Task: estimate the ML-DFT-r2SCAN result for a VSi2/CdTe (001) stack.
Answer: interfacial energy 1.68 J m⁻²